* Fe4SO6F6 (No. 1): ML-r2SCAN+U phonon contribution to the Helmholtz free energy (T = 1000 K) -220 meV per atom
* LiHgAl3Si3O12 (P-3): ML-r2SCAN shifted to the HSE06 gap birefringence at 589 nm 0.031
* rubidium hydride (RbH) (No. 63): ML-HSE06 predicted smallest direct gap 4.00 eV
* MgAl2Te2Se2 (No. 57): ML-HSE06 normal-incidence reflectivity from ε∞ 0.169
* BaSrBeCdO4 (No. 14): ML-r2SCAN+rVV10 shifted to the HSE06 gap refractive index at a wavelength of 589 nm 1.96
* Fr2Co2PaSe4 (C2/m): ML-r²SCAN CB1–CB2 separation within the CBM spin channel 0.09 eV
* MgMoRu2 (No. 225): ML-r²SCAN intensity reflection coefficient at 550 nm 64.4 %
* Mn2IrSe4 (No. 91): ML-r²SCAN electron DOS effective mass 1.85 mₑ
* Y10NiMg3(10-13) slab (No. 194): ML-r²SCAN half the trace of the surface stress tensor (tensile positive) 0.63 N/m
* Ca2TiSe5 (P21/c): ML-r2SCAN+rVV10 mass density 4.35 g/cm3
* Sn2MnTiS5 (No. 36): ML-r2SCAN and PBEsol+U maximum shear piezoelectric coefficient d 42 pC/N
* YSc2Ga9B12O36 (No. 204): ML-r²SCAN phonon contribution to the Helmholtz free energy (T = 600 K) 24 meV per atom